Estimates, from a fitted model

# ML-estimated Debye characteristic temperature [K]; ML-estimated thermal conductivity [W/(cm K)]; ML-estimated average atomic volume [Å^3]; ML-estimated point of fusion [kelvins]; ML-estimated enthalpy of formation [eV/atom]
GdAu2B2 (I4/mmm) 260 0.19 15.07 1762 -0.45
Sm0.3Nd1.7NCl3 245 0.011 23.3 1309 -2.4
Pt7Ti3 319 0.18 15.08 2027 -0.8
Fe0.8Co0.2Sb2Te4 161 0.009 28.6 788 -0.14
Ce3Pd20P6 230 0.12 15.82 1510 -0.75
FeSb 315 0.056 17.70 1295 -0.08
Ti2Sr 233 0.09 26.9 1238 0.09
KCHN5 309 0.022 13.15 608 0.04